Learned estimates of DFT results for materials that may not exist (not first-principles results).

[ML-r2SCAN+U] trigonal Cd₂Zn₂Cu₂Cr₇Sn₂O₂₂ (No. 164): vib. free energy (1000 K) = -207 meV/atom
[ML-r2SCAN+rVV10] tetragonal Ag₂ScAlSe₄ (No. 82): vib. free energy (1000 K) = -467 meV/atom
[ML-r2SCAN] hexagonal Li₃TlIn₂SbAuS₈ (No. 186): vib. free energy (1000 K) = -390 meV/atom
[ML-r2SCAN+rVV10] hexagonal P₂Se₂S (No. 191): vib. free energy (1000 K) = -378 meV/atom
[ML-r2SCAN] tetragonal AuZr₂O₂ (No. 139): vib. free energy (1000 K) = -318 meV/atom
[ML-r2SCAN] tetragonal HfRh₂Ir₄ (No. 139): vib. free energy (1000 K) = -423 meV/atom
[ML-r2SCAN] rhombohedral Sc₅Sb₃N₈ (No. 166): vib. free energy (1000 K) = -222 meV/atom
[ML-r2SCAN+U] cubic Ba₂FeScO₆ (No. 225): vib. free energy (1000 K) = -245 meV/atom
[ML-r2SCAN] triclinic ordered Na₁.₅Li₀.₅Sn₀.₇₅Ge₀.₂₅TeO₆ (No. 2): vib. free energy (1000 K) = -213 meV/atom
[ML-r2SCAN+rVV10] SnP2S6 (R3): vib. free energy (1000 K) = -306 meV/atom
[ML-r2SCAN] trigonal TiNiGe (No. 156): vib. free energy (1000 K) = -320 meV/atom
[ML-r2SCAN] monoclinic Sr₄Zr₂TiO₈Se₂ (No. 7): vib. free energy (1000 K) = -297 meV/atom